Machine-learning estimates for possibly hypothetical materials (not calculations).

ML-r2SCAN+rVV10 with HSE06 band edges run on lithium bromide (100)/lithium niobite (0001) interface finished: valence offset (film less substrate) = -4.41 eV